Surrogate-model predictions

estimated DFT (r2SCAN) predicts that migration of the tantalum interstitial in zircon-type ZrSiO4 (space group I4_1/amd) (+5 charge state) has a migration barrier of 1.06 eV.

ML-predicted DFT (r2SCAN) gives Bi migration by the interstitial mechanism in BN (space group P63/mmc) (hexagonal, charge 0) a migration barrier of 0.22 eV.

surrogate hybrid DFT (HSE06) predicts that Mg migration by the vacancy mechanism in ZnTe (space group F-43m) (zinc-blende, on Zn's site, paired with a vacancy of Zn, charge -2) has a migration barrier of 1.28 eV.

ML-DFT (r2SCAN) predicts that migration of the tin interstitial in β-gallium sesquioxide (space group C2/m) (neutral) has a migration barrier of 0.63 eV.

ML-predicted hybrid DFT (HSE06) predicts that the chlorine–vacancy pair moving on the oxygen sublattice in bixbyite yttrium sesquioxide (space group Ia-3) (+1 charge state) has a migration barrier of 2.81 eV.

surrogate DFT (r2SCAN) gives migration of the manganese interstitial in rhombohedral yttrium oxide fluoride (space group R-3m) (+2 charge state) a migration barrier of 2.04 eV.

ML-DFT (r2SCAN) gives the tungsten–vacancy pair moving on the aluminum sublattice in corundum aluminum(III) oxide (space group R-3c) (-3 charge state) a migration barrier of 2.76 eV.

ML-predicted DFT (r2SCAN) gives Zn migration by the interstitial mechanism in ZrO2 (space group P42/nmc) (tetragonal, charge 0) a migration barrier of 1.44 eV.

ML-DFT (r2SCAN) gives the chlorine–vacancy pair moving on the cobalt sublattice in fluorite-type cobalt disilicide (space group Fm-3m) a migration barrier of 2.7 eV.

ML-DFT (r2SCAN) gives migration of the ruthenium interstitial in InP (indium monophosphide) (+2 charge state) a migration barrier of 1.24 eV.

surrogate DFT (r2SCAN) predicts that migration of the selenium interstitial in ordered ferroelectric Hf0.5Zr0.5O2 (space group Pc) (+2 charge state) has a migration barrier of 1.46 eV.

ML-predicted DFT (r2SCAN) predicts that migration of the iron interstitial in polar orthorhombic hafnium(IV) oxide (space group Pca2_1) (+2 charge state) has a migration barrier of 2.73 eV.

estimated DFT (r2SCAN) predicts that migration of the arsenic interstitial in bixbyite scandium sesquioxide (space group Ia-3) (-1 charge state) has a migration barrier of 1.41 eV.

ML-DFT (r2SCAN) gives migration of the iron interstitial in tetragonal tin(II) oxide (space group P4/nmm) (+2 charge state) a migration barrier of 0.69 eV.

surrogate DFT (r2SCAN) predicts that O migration by the interstitial mechanism in BAs (space group F-43m) (zinc-blende, charge -2) has a migration barrier of 1.69 eV.

ML-DFT (r2SCAN) gives the fluorine–vacancy pair moving on the carbon sublattice in rock-salt titanium(IV) carbide (space group Fm-3m) a migration barrier of 3.34 eV.